Neural-network predictions (not first-principles results)

At the ML-HSE level, Cs2TlGaF6 (Fm-3m) shows an electronic permittivity of 2.48.
At the ML-HSE06+SOC level, Al0.1875Ga0.8125As0.25Sb0.75/Hg0.6875Mg0.3125S on InP(001) (remark: this method failed a lab check) shows a hole barrier from the first layer into the second of 1.47 eV.
At the ML-r2SCAN+rVV10 level, La3 Se4 Y1 (Cmmm) shows a shear modulus of 35.3 GPa.
According to ML-r2SCAN+rVV10, Be4 Se5 Zn1 (I-4m2) (temperature: 300) has a mean lattice thermal conductivity with one isotope of each element at 300 K by the Boltzmann equation in r2SCAN of 36 W/(m K).
At the ML-r²SCAN level, B1 Ba1 Ca1 F1 O3 (Cm) shows an electronic permittivity by r2SCAN of 2.82.
According to ML-r²SCAN, Al1 La2 Mg1(210) (Fm-3m) has a surface energy of 0.99 J/m².
At the ML-r2SCAN+rVV10 level, C2 Mg2 Ti1 (P-3m1) shows an estimated band gap of 0.00 eV.
At the ML-r²SCAN level, a neutral Al-site vacancy (VAl) in Al4 C4 Ti1 (P-3m1) (Al-rich chemical potentials) shows a defect formation energy of 3.51 eV.
According to ML-r²SCAN, the (001) surface of Ru6Pd2B8Br3 (P-1) has a surface energy of 0.03 J/m².
According to ML-r²SCAN, a neutral P vacancy in CoNiP (F-43m) (P-rich) has a defect formation energy of 3.37 eV.
At the ML-r2SCAN+rVV10 level, Ca2 O3 Sr1 (C2/m) shows an energy of formation of -3.17 eV per atom.
At the ML-r2SCAN+rVV10 with HSE06 band edges level, the R-3m LiPb(11-20)/P3121 Te(10-10) interface (remark: this method failed a lab check) shows an electron barrier of 0.23 eV.